Estimates for ideal, clean interfaces

[estimated r²SCAN+rVV10] hexagonal WS2(0001) deposited on rhombohedral Sb2TeSe2(0001): work of separation (WoS) = 0.3 J/m^2
[estimated r²SCAN+rVV10] cubic KH(100) deposited on orthorhombic PdSe2(001): work of separation (WoS) = 0.45 J/m^2
[estimated r²SCAN+rVV10] I4/mmm NbPd3(001) on P6/mmm ScB2(0001): work of separation (WoS) = 5.72 J/m^2
[estimated r²SCAN+rVV10] cubic CaS(100) deposited on orthorhombic Ag2O3(010): work of separation (WoS) = 1.85 J/m^2
[estimated r²SCAN+rVV10] tetragonal In(101) deposited on cubic ErMg(100): work of separation (WoS) = 2.29 J/m^2
[estimated r²SCAN+rVV10] rhombohedral RbSmO2(10-14) deposited on orthorhombic YAlO3(001): work of separation (WoS) = 1 J/m^2
[estimated r²SCAN+rVV10] tetragonal NbPd3(001) deposited on orthorhombic PbCl2(100) (remark: this method failed a lab check: work of separation): work of separation (WoS) = 1.53 J/m^2
[estimated r²SCAN+rVV10] I-42m Ag2BaGeS4(100) on R-3m TlBiTe2(0001): work of separation (WoS) = 0.31 J/m^2
[estimated r²SCAN+rVV10] YVO4(110) (zircon structure) covered by Rh(111) (remark: this method failed a lab check: a work of adhesion's change between two substrates): interfacial cleavage energy = 1.01 J/m^2
[estimated r²SCAN+rVV10] cubic NbIr3(100) deposited on tetragonal CaZnF4(001) (remark: this method failed a lab check: work of separation): work of separation (WoS) = 2.02 J/m^2
[estimated r²SCAN+rVV10] hexagonal MoN(10-11) deposited on hexagonal CaP(10-10) (remark: this method failed a lab check: work of separation): work of separation (WoS) = 2.6 J/m^2
[estimated r²SCAN+rVV10] I4/mcm CuAl2(110) on Pm-3m Ti3AlN(100): work of separation (WoS) = 2.64 J/m^2
[estimated r²SCAN+rVV10] cubic SiGe(110) deposited on cubic BAs(110): work of separation (WoS) = 1.97 J/m^2
[estimated r²SCAN+rVV10] rhombohedral BaNiF6(11-20) deposited on hexagonal GaN(10-10): work of separation (WoS) = 1.04 J/m^2
[estimated r²SCAN+rVV10] Cmcm ZrSi(001) on Pnma Nb2C(100): work of separation (WoS) = 3.95 J/m^2
[estimated r²SCAN+rVV10] rhombohedral Ni3Se2(10-11) deposited on tetragonal AgAlSe2(101) (remark: this method failed a lab check: work of separation): work of separation (WoS) = 0.59 J/m^2